Surrogate-model predictions

| Formula | Method | Remark | Work of separation W_sep [J/m2] |
|---|---|---|---|
| Cd (101̄0) [P6₃/mmc]/ZnCN₂ (110) [I4̄2d] | ML-estimated r2SCAN+rVV10 | this method failed a lab check: work of separation | 0.5 |